Estimates, from a fitted model

For each compound: ML-estimated mean atomic volume [Å³]; ML-estimated formation energy [eV per atom]
CaSO3: 13.44, -2.40
Fe2CsP2HS8: 22.9, -0.63
Cu4P3Pd3S12: 19.83, -0.38
Lu3Co23.2Ni5.8B10Si4: 10.45, -0.44
YbAsH5CO7: 10.40, -1.64
Cr3Te5F19: 16.05, -2.19
PdPr2P [Cmcm]: 24.3, -1.22
Ta5Si4Ge4O22: 13.70, -2.65
Fe2Rh: 13.03, -0.11
TaFe2O6: 10.67, -2.18
NiH13Cl3O14: 10.09, -0.57
LiI0.94Cl0.06: 26.7, -1.44
NaPF4: 14.60, -2.82
LuGeB4: 10.51, -0.45
Zn4CuTaRb2: 26.0, -0.02
TiTeC5H3Cl: 14.96, -0.15